However they are worded, all statements below give machine-learned estimates of the named method's results, not calculations or measurements. Some random noise has been added.

Based on ML-r2SCAN meta-GGA, the separation energy per unit area (after relaxation, impurity kept on the side that minimizes the energy) for the In(101)/C-ended W2C(110) (ζ-Fe2N structure) stack with 2.5e14 atoms/cm² of F between the layers (remark: not checked against measurements) is estimated at about 0.8 J/m^2.
Checked the ML-r2SCAN meta-GGA segregation energy (minimum dopant energy over interface sites minus its energy within the semiconductor) for the PtSi/SiGe(110) interface with interstitial Nb (remark: an idealized interface) and got -2.1 eV.
Based on ML-HSE06 hybrid DFT, the pair binding energy (neutral defects, isolated defects minus complex) for a nearest-neighbor Cu_La–O_i pair in hexagonal lanthanum oxide (No. 164) is estimated at -0.08 eV.
For substitutional P on the Si site at the interface that Si(001) forms with NiGe (remark: an idealized interface), the interface segregation energy (referenced to the dopant inside the semiconductor, negative if the best interface site attracts it) at the ML-r2SCAN meta-GGA level of theory is -1.19 eV.
In the ML-HSE06 hybrid DFT description of the Ge–O complex (Ge_La–O_i) in rhombohedral LaAlO3, the complex binding energy (neutral defects, positive if bound) is 4.3 eV.
The incremental interstitial binding energy for the Co interstitial trapped by a vacancy whose nearest neighbours include two As in diamond cubic Si (Fd-3m) (remark: all defects neutral), according to ML-HSE06 hybrid DFT, is 3.1 eV.
For a system consisting of an interstitial Co atom in the interfacial region of Hf5Ga3/Si(001) (remark: an idealized interface), the ML-r2SCAN meta-GGA segregation energy (minimum dopant energy over interface sites minus its energy within the semiconductor) is -2.65 eV.
For a complex of a Sn substitutional on Si and a Li interstitial defect in zinc-blende SiGe (an ordered alloy), the E_bind (positive means attraction) for neutral pair from neutral constituents at the ML-HSE06 hybrid DFT level of theory is 0.43 eV.
Within ML-r2SCAN meta-GGA, the interface segregation energy (referenced to the dopant inside the semiconductor, negative if the best interface site attracts it) for the Ru_i defect at the boundary between Si(001) and a film of Nb3Ge (remark: an idealized interface) comes to -3.0 eV.
The table lists the ML-HSE06 hybrid DFT association energy (neutral defects, positive if bound) for the complex formed by N at an interstitial site and Zr at an interstitial site in diamond cubic Si as 2.2 eV.
ML-r2SCAN meta-GGA predicts the segregation energy (final minus initial energy as the dopant leaves the semiconductor interior for the best interface site) for an interstitial B atom placed at the HfC (rock salt)-on-SiGe(001) interface (remark: an idealized interface) to be -3.6 eV.
Density functional theory with ML-HSE06 hybrid DFT puts the binding energy (neutral pair from neutral constituents, energy cost of separating the pair) for interstitial Na next to interstitial Nb in diamond cubic Si (Fd-3m) at 0.96 eV.
Note on interstitial Pt next to interstitial Ta in 4H-SiC (P63mc): binding energy E_b (neutral pair from neutral constituents, isolated defects minus complex) with ML-HSE06 hybrid DFT is about 2.8 eV.
Modelling a single N atom replacing Si at an interface site in the VRh3 (relaxed from COD 1523066)/SiGe(001) stack (remark: an idealized interface) with ML-r2SCAN meta-GGA, one finds that the segregation energy per atom (most stable interface position minus a position inside the semiconductor) is -1.6 eV.
Density functional theory with ML-HSE06 hybrid DFT puts the binding energy (positive if they attract) (between neutral defects) for the (Cr(i) + Zn(i)) complex in diamond-cubic germanium at about 1.2 eV.
When the Cu(111)/CaO(001) (rock salt structure) boundary decorated with an amount of B equivalent to 0.40 ML (remark: this method failed a lab check: a work of adhesion's change between two substrates) is treated with ML-r2SCAN+rVV10, the relaxed interfacial work of separation is about 2.4 J/m^2.
The Eb for neutral defects (energy released on pairing) obtained with ML-HSE06 hybrid DFT for Si on the O site complexed with an O monovacancy in anatase (TiO2) is about 0.00 eV.
